Machine-learning estimates, not calculations

an I4/m Ta4N5(100)/Pnma PdGe(101) junction was studied in ML-r²SCAN+rVV10, where its interface separation energy equals 2.1 J/m^2.

a Pm-3m LaAlO3(110)/Pnma NdRhO3(100) junction was studied in ML-r²SCAN+rVV10, where its interface separation energy equals 3.24 J/m^2.

a P6_3/mmc RhTe(10-11)/Cmcm SrSn(010) junction was studied in ML-r²SCAN+rVV10, where its interface separation energy equals 1.42 J/m^2.

Within ML-r²SCAN+rVV10, a Fd-3m YIr2(111)/P6_3/mmc BN(0001) junction (remark: this method failed a lab check: work of separation) is found to have an interface separation energy of 0.91 J/m^2.

Pm-3m K3AuO(110) on Pnnm In4Te3(010) was studied in ML-r²SCAN+rVV10, where its interface separation energy equals 0.67 J/m^2.

Fm-3m Ag(100) on C2/c LiTa3O8(110) was studied in ML-r²SCAN+rVV10 (remark: this method failed a lab check: work of separation), where its interface separation energy equals 0.57 J/m^2.

a Fm-3m HoTe(100)/Fm-3m HfO2(111) junction was studied in ML-r²SCAN+rVV10 (remark: this method failed a lab check: work of separation), where its interface separation energy equals 0.76 J/m^2.

an I4/mmm MoSi2(101)/Fm-3m Na2S(110) junction was studied in ML-r²SCAN+rVV10 (remark: this method failed a lab check: work of separation), where its interface separation energy equals 0.77 J/m^2.

P4/mmm TiAl(110) on P4/mmm K2PdCl4(111) was studied in ML-r²SCAN+rVV10 (remark: this method failed a lab check: work of separation), where its interface separation energy equals 1.68 J/m^2.

a Fm-3m Ac(111)/P2_12_12_1 BaSiO3(001) junction was studied in ML-r²SCAN+rVV10 (remark: this method failed a lab check: work of separation), where its interface separation energy equals 0.79 J/m^2.

a P-3m1 PtS2(0001)/R-3m Ba3Nb2O8(0001) junction was studied in ML-r²SCAN+rVV10, where its interface separation energy equals 0.34 J/m^2.

a R-3 Mo3Te4(10-11)/P2_1/m Ir4Si5(001) junction was studied in ML-r²SCAN+rVV10, where its interface separation energy equals 1.13 J/m^2.

Fm-3m Au(110) on Fm-3m K2Te(110) was studied in ML-r²SCAN+rVV10 (remark: this method failed a lab check: work of separation), where its interface separation energy equals 1.04 J/m^2.

Pb(111) on B-ended MoB2(0001) (rhombohedral MoB2 structure) was studied in ML-r²SCAN+rVV10 (remark: this method has passed no lab check, and failed one on pairs that react), where its work of interfacial separation per unit area equals 1.52 J/m^2.

Within ML-r²SCAN+rVV10, Fm-3m Pt(100) on I4/mmm Tb2O2Te(103) (remark: this method failed a lab check: work of separation) is found to have an interface separation energy of 2.19 J/m^2.

Within ML-r²SCAN+rVV10, a P-42_1c Pd4Se(100)/Pnma CaSnO3(100) junction (remark: this method failed a lab check: work of separation) is found to have an interface separation energy of 1.61 J/m^2.

a P6_3/mmc Ti2AlN(0001)/I4/mcm Ta2Ni(211) junction was studied in ML-r²SCAN+rVV10, where its interface separation energy equals 5.04 J/m^2.

Within ML-r²SCAN+rVV10, a P4/mbm Hf3Si2(100)/P6/mmm CoSn(20-21) junction is found to have an interface separation energy of 3.24 J/m^2.

a P6_3/mmc MoS2(0001)/R-3m CuGaO2(01-12) junction was studied in ML-r²SCAN+rVV10, where its interface separation energy equals 0.43 J/m^2.

P41212 Ti5Si4(101) on I4/m Nb4N5(001) was studied in ML-r²SCAN+rVV10, where its interface separation energy equals 2.73 J/m^2.

Within ML-r²SCAN+rVV10, I-42d CuGaS2(101) on Pnnm FeAs2(010) is found to have an interface separation energy of 0.7 J/m^2.

Within ML-r²SCAN+rVV10, P4/mmm CuAu(101) on Pmn21 Te2SO7(110) (remark: this method failed a lab check: work of separation) is found to have an interface separation energy of 0.68 J/m^2.

a P6_3/mmc Mg(10-10)/P6_3mc ZnO(10-10) junction was studied in ML-r²SCAN+rVV10 (remark: this method failed a lab check: work of separation), where its interface separation energy equals 2.04 J/m^2.

a P6/mmm MgB2(10-11)/R-3m B(10-11) junction was studied in ML-r²SCAN+rVV10 (remark: this method failed a lab check: work of separation), where its interface separation energy equals 3.13 J/m^2.